Estimated by a model fitted to DFT

| Compound | Method | Remark | Interface separation energy [J m⁻²] |
|---|---|---|---|
| NiAl(110)/Nb<sub>2</sub>C(100) interface | ML-r²SCAN+rVV10 | - | 3.12 |
| BaTiF<sub>6</sub>(11-20)/SrN<sub>6</sub>(113) interface | ML-r²SCAN+rVV10 | - | 0.54 |
| Ru(0001)/LiI(100) interface | ML-r²SCAN+rVV10 | this method failed a lab check: work of separation | 0.72 |
| Ta<sub>2</sub>C(0001)/YCu<sub>5</sub>(10-10) interface | ML-r²SCAN+rVV10 | - | 3.75 |
| hexagonal MoS<sub>2</sub>(0001)/KHoS<sub>2</sub>(0001) interface | ML-r²SCAN+rVV10 | - | 0.25 |
| Hf<sub>2</sub>S(10-12)/KO(010) interface | ML-r²SCAN+rVV10 | this method failed a lab check: work of separation | 1.98 |
| AgAuF<sub>4</sub>(110)/La<sub>2</sub>Hf<sub>2</sub>O<sub>7</sub>(110) interface | ML-r²SCAN+rVV10 | - | 0.85 |
| Fm-3m Pd(110) on P21/m HfSe3(001) | ML-r²SCAN+rVV10 | this method failed a lab check: work of separation | 1.77 |
| Fd-3m LiZn(111) on Pnma SrTa2O6(101) | ML-r²SCAN+rVV10 | this method failed a lab check: work of separation | 1.38 |
| LaSn<sub>3</sub>(100)/NiB(010) interface | ML-r²SCAN+rVV10 | - | 2.17 |
| TaB(111)/RbLaSe<sub>2</sub>(11-20) interface | ML-r²SCAN+rVV10 | this method failed a lab check: work of separation | 1.14 |
| LiPb(01-12)/LuNiSb(110) interface | ML-r²SCAN+rVV10 | this method failed a lab check: work of separation | 1.43 |